ML estimates for possibly hypothetical materials (not calculations):

When largely disordered W$_{3}$Sn deposited on ZrO$_{2}$ is calculated with ML-r²SCAN (remark: a learned potential made the glass), the unrelaxed work of separation is 1.49 J/m².

When largely disordered Zr3Ru on amorphous Al2O3 with 4.5 O/nm² between them is calculated with ML-r²SCAN (remark: a learned potential made the glass), the unrelaxed work of separation is 3.23 J/m².

We ran ML-r²SCAN on crystalline Zn$_{3}$YC$_{4}$ deposited on ZrO$_{2}$ (remark: a learned potential made the glass) and found that its unrelaxed work of separation is 2.26 J/m².

When BeZr on amorphous ZrO2 is calculated with ML-r²SCAN (remark: a learned potential made the glass), the unrelaxed work of separation is 4.09 J/m².

When HfSi3 on amorphous Al2O3 with 2 O/nm² between them is calculated with ML-r²SCAN (remark: a learned potential made the glass), the unrelaxed work of separation is 2.10 J/m².

When crystalline MoTiC2 on amorphous Al2O3 with 4.5 O/nm² between them is calculated with ML-r²SCAN (remark: a learned potential made the glass), the unrelaxed work of separation is 2.30 J/m².

We ran ML-r²SCAN on InIr deposited on Al$_{2}$O$_{3}$, with 4.5 O/nm² at the interface (remark: a learned potential made the glass) and found that its unrelaxed work of separation is 2.29 J/m².

We ran ML-r²SCAN on crystalline Cr$_{3}$Pt deposited on Al$_{2}$O$_{3}$, with 2 O/nm² at the interface (remark: a learned potential made the glass) and found that its unrelaxed work of separation is 2.16 J/m².

We ran ML-r²SCAN on Ta$_{3}$Hf deposited on ZrO$_{2}$, with 7 O/nm² at the interface (remark: a learned potential made the glass) and found that its unrelaxed work of separation is 3.08 J/m².

We ran ML-r²SCAN on BiHf on amorphous HfO2 (remark: a learned potential made the glass) and found that its unrelaxed work of separation is 1.54 J/m².

We ran ML-r²SCAN on AlBa deposited on SiO$_{2}$ (remark: a learned potential made the glass) and found that its unrelaxed work of separation is 2.11 J/m².

We ran ML-r²SCAN on Ag$_{3}$V deposited on ZrO$_{2}$ (remark: a learned potential made the glass) and found that its unrelaxed work of separation is 0.94 J/m².